Compound & Space group & Method & Result \\
\hline
TaZnAg$_4$W$_2$ & P$\bar{1}$ & ML-r2SCAN & ω$_p$ 4.54 eV \\
Sc$_4$ZnPd$_3$ & R$\bar{3}$m & ML-r2SCAN & ω$_p$ 5.05 eV \\
Cu$_2$Co$_3$Pt$_3$ & Pmmm & ML-r2SCAN & ω$_p$ 5.59 eV \\
Sr2Ge3 & Cmcm & ML-r2SCAN & ω$_p$ 3.40 eV \\
Fe$_{12}$GaAl$_5$Ge$_2$Si$_6$ & Pmma & ML-r2SCAN & ω$_p$ 2.82 eV \\
V$_2$CrCu$_3$Ni$_6$Ir$_{12}$ & P1 & ML-r2SCAN & ω$_p$ 3.01 eV \\
Ca3Pd2Zn7 & R-3m & ML-r2SCAN & ω$_p$ 4.93 eV \\
Zr$_6$Al$_3$GaNi$_6$ & P6$_3$/mcm & ML-r2SCAN & ω$_p$ 2.42 eV \\
LaTi$_4$Si$_3$ & P4/mmm & ML-r2SCAN & ω$_p$ 2.49 eV \\
CrGa$_2$FeAu$_7$ & P2/m & ML-r2SCAN & ω$_p$ 4.32 eV \\
LiCa$_2$Ge$_6$ & Amm2 & ML-r2SCAN & ω$_p$ 5.17 eV \\
TiZrMn2 & Fm-3m & ML-r2SCAN & ω$_p$ 5.24 eV \\
La8Co3Ir & Cm & ML-r2SCAN & ω$_p$ 2.05 eV \\
ZrSc$_3$Ti$_2$AlV & P$\bar{3}$1m & ML-r2SCAN & ω$_p$ 1.81 eV \\
FeRh$_6$Pt & P$\bar{6}$m2 & ML-r2SCAN & ω$_p$ 4.30 eV \\
Ir$_2$ZrRh$_4$Ga$_3$ & P$\bar{4}$m2 & ML-r2SCAN & ω$_p$ 3.47 eV \\
La$_2$RuZn$_2$Si$_3$ & Amm2 & ML-r²SCAN, from the Fermi surface & average plasma frequency ω$_p$ 2.80 eV \\
La$_6$FeCr$_2$ & P2$_1$/c & ML-r2SCAN & ω$_p$ 1.59 eV \\
Pd$_2$PtAg$_5$ & Pbam & ML-r2SCAN & ω$_p$ 5.54 eV \\
Zr$_2$Sc$_3$Zn$_4$Cu$_4$Te$_2$ & P4/mbm & ML-r2SCAN & ω$_p$ 2.60 eV \\
Y$_3$Si & I4/mmm & ML-r2SCAN & ω$_p$ 2.50 eV \\
CaAu$_2$GaMg & I$\bar{4}$m2 & ML-r2SCAN & ω$_p$ 5.99 eV \\
Ba3Rh4Al4 & I-43m & ML-r2SCAN & ω$_p$ 2.50 eV \\
Ti$_5$NbC$_6$ & C2/m & ML-r2SCAN & ω$_p$ 4.69 eV \\